Estimated by a model fitted to DFT

## Pm-3m Pd3Sn(100) on Fm-3m MgS(100)
surrogate r2SCAN+rVV10 results
remark: this method failed a lab check: work of separation
interfacial work of separation: 1.43 J m⁻²

## I4/mcm Zr2Si(001) on R-3m CuCrO2(1-102)
surrogate r2SCAN+rVV10 results
remark: this method failed a lab check: work of separation
interfacial work of separation: 2.77 J m⁻²

## orthorhombic GeSe(100)/orthorhombic GeS(100) junction
surrogate r2SCAN+rVV10 results
interfacial work of separation: 0.51 J m⁻²

## hexagonal WC(10-10)/orthorhombic Cd$_2$GeAs$_4$(001) junction
surrogate r2SCAN+rVV10 results
remark: this method failed a lab check: work of separation
interfacial work of separation: 1.52 J m⁻²